Estimated by a model fitted to DFT

At the surrogate r2SCAN+rVV10 level, Fd-3m LaNi2 (111) on I4/mcm RbN3 (001) (remark: this method failed a lab check: work of separation) shows a work of separation (WoS) of 0.9 J/m^2.
According to surrogate r2SCAN+rVV10, Pm-3m NbRh3(100) on Fm-3m Ir(100) has a work of separation (WoS) of 7.4 J/m^2.
According to surrogate r2SCAN+rVV10, Pm-3m MgPd (100) on Pm-3m ScPt (110) has a work of separation (WoS) of 3.1 J/m^2.
At the surrogate r2SCAN+rVV10 level, Fm-3m TaN (100) on I4/mmm Gd2BiO2 (101) shows a work of separation (WoS) of 1.5 J/m^2.
At the surrogate r2SCAN+rVV10 level, Pbam Ru5Si3 (100) on Pnma ZrPtGe (101) shows a work of separation (WoS) of 4.8 J/m^2.
According to surrogate r2SCAN+rVV10, P21/c SrBiO3 (010) on I4/mcm SrS2 (112) has a work of separation (WoS) of 1.4 J/m^2.
At the surrogate r2SCAN+rVV10 level, Pm-3m TbMg (100) on Cmcm ZrSi (111) shows a work of separation (WoS) of 2.4 J/m^2.
According to surrogate r2SCAN+rVV10, Pm-3n Nb3Ge (111) on P-3m1 CaMg2N2 (0001) (remark: this method failed a lab check: work of separation) has a work of separation (WoS) of 2.4 J/m^2.
At the surrogate r2SCAN+rVV10 level, R-3 MgPdF6 (01-12) on Fd-3m C (110) shows a work of separation (WoS) of 1.4 J/m^2.
At the surrogate r2SCAN+rVV10 level, Ru (0001)/TiSi (210) (remark: this method has passed no lab check, and failed one on pairs that react) shows an interfacial cleavage energy of 4.6 J/m^2.
At the surrogate r2SCAN+rVV10 level, F-43m BeS (100) on P42/mnm SnO2 (100) shows a work of separation (WoS) of 2.1 J/m^2.
According to surrogate r2SCAN+rVV10, Fm-3m Al(111) on P-3m1 Ti2O(10-10) has a work of separation (WoS) of 3.9 J/m^2.
At the surrogate r2SCAN+rVV10 level, W (110)/OsO2 (110) (remark: this method has passed no lab check, and failed one on pairs that react) shows an interfacial cleavage energy of 4 J/m^2.
According to surrogate r2SCAN+rVV10, Ibam V6Si5 (010) on I-42d SiO2 (110) (remark: this method failed a lab check: work of separation) has a work of separation (WoS) of 1.8 J/m^2.
At the surrogate r2SCAN+rVV10 level, P6/mmm NdGa2(10-12) on P63/mmc Zr2InN(0001) shows a work of separation (WoS) of 3 J/m^2.
According to surrogate r2SCAN+rVV10, I-42m Cu2CdGeTe4 (001) on Pna21 ZnCl2 (010) has a work of separation (WoS) of 0.5 J/m^2.
According to surrogate r2SCAN+rVV10, I4/mmm WSi2(001) on P4/mmm TaRu(111) has a work of separation (WoS) of 4.8 J/m^2.
At the surrogate r2SCAN+rVV10 level, Pm-3m TiRe (111) on P63mc MgTe (10-10) (remark: this method failed a lab check: work of separation) shows a work of separation (WoS) of 2 J/m^2.
According to surrogate r2SCAN+rVV10, P63/mmc Mg(0001) on Pbcm PbO(100) (remark: this method failed a lab check: work of separation) has a work of separation (WoS) of 0.3 J/m^2.
According to surrogate r2SCAN+rVV10, P4132 Nb3Al2C (110) on P63/m Nb3Se4 (10-10) has a work of separation (WoS) of 2.2 J/m^2.
At the surrogate r2SCAN+rVV10 level, Pm-3m PdCu3(100) on Pm-3m Ca3SnO(110) (remark: this method failed a lab check: work of separation) shows a work of separation (WoS) of 1.7 J/m^2.
At the surrogate r2SCAN+rVV10 level, Fm-3m PtSn2(110) on F-43m AgI(110) (remark: this method failed a lab check: work of separation) shows a work of separation (WoS) of 0.6 J/m^2.
According to surrogate r2SCAN+rVV10, Ir (001)/corundum-structured Ga2O3 (0001) (remark: this method failed a lab check: a work of adhesion's change between two substrates) has an interfacial cleavage energy of 1.4 J/m^2.
At the surrogate r2SCAN+rVV10 level, Im-3m Ta(110) on P63/mmc Pm(0001) shows a work of separation (WoS) of 3 J/m^2.
At the surrogate r2SCAN+rVV10 level, P42/mnm ZnF2(110) on R3m RbIO3(11-20) shows a work of separation (WoS) of 0.6 J/m^2.
According to surrogate r2SCAN+rVV10, Fm-3m AgCl(110) on Pnma PbCl2(100) has a work of separation (WoS) of 0.4 J/m^2.
At the surrogate r2SCAN+rVV10 level, Fm-3m Pt (110) on I4/m Ga2Te5 (100) (remark: this method failed a lab check: work of separation) shows a work of separation (WoS) of 2.3 J/m^2.
According to surrogate r2SCAN+rVV10, Pm-3m CoGa (110) on R-3m GaGeTe (0001) (remark: this method failed a lab check: work of separation) has a work of separation (WoS) of 0.5 J/m^2.
According to surrogate r2SCAN+rVV10, F-43m NiMnSb (100) on P-3m1 CaZn2As2 (0001) (remark: this method failed a lab check: work of separation) has a work of separation (WoS) of 1.8 J/m^2.
According to surrogate r2SCAN+rVV10, Pm-3m Sc3InN (110) on Fd-3m MgCu2 (100) has a work of separation (WoS) of 2.5 J/m^2.
According to surrogate r2SCAN+rVV10, Pnma Nb2C (201) on Pnnm NiSb2 (010) has a work of separation (WoS) of 2.5 J/m^2.
According to surrogate r2SCAN+rVV10, P63/mmc MnSb(10-10) on P63mc ZnS(10-10) [4H polytype] (remark: this method failed a lab check: work of separation) has a work of separation (WoS) of 0.5 J/m^2.